crystal; symmetry; case; theory; remark; result
Zr4O7(O2); P1; zirconium interstitial migration, ion charge: 2, path: the easiest; ML-HSE06 on a learned potential's paths; -; E_mig 2.0 eV
P42/mnm molybdenum dioxide (100)/P63/mmc hafnium(0001) interface; -; -; ML-r2SCAN+rVV10; this method failed a lab check; ideal work of separation 4.4 J/m2
strontium scandium sulfide SrSc2S4; Pnma; dysprosium replacing scandium (Dy_{Sc}), defect formation energy minimized over growth conditions; ML-r2SCAN with HSE06 band edges; further charges may be stable; defect formation energy E^f for a mid-gap Fermi level 0.1 eV
I41/amd tin(110)/Pnma BaCu2Se2(101) interface; -; -; ML-r2SCAN+rVV10; this method failed a lab check; ideal work of separation 0.9 J/m2